Q: What does ML-r²SCAN give for CaZnMgSb (I4/mmm)?
A: The density is 4.32 g/cm³.

Q: What does ML-r²SCAN give for Ba$_2$In$_{10}$Sn$_2$Pt$_5$ (Immm)?
A: The density is 9.4 g/cm³.

Task: estimate the ML-r²SCAN result for Y3CCa (C2/m).
Answer: density 3.66 g/cm³

Q: What does ML-GGA-PBEsol give for Cs4Y5Sc5Bi2 (C2/m)?
A: The density is 4.72 g/cm³.

Task: estimate the ML-r2SCAN+rVV10 result for SnLiTe4 (P2/m).
Answer: density 5.97 g/cm³

Task: estimate the ML-GGA-PBEsol result for Nb$_3$CAs (R3m).
Answer: density 8.26 g/cm³

Task: estimate the ML-r²SCAN result for YCu$_3$Si (P4mm).
Answer: density 6.48 g/cm³

Q: What does ML-r2SCAN+rVV10 give for RhAsSe (P2$_1$)?
A: The density is 7.99 g/cm³.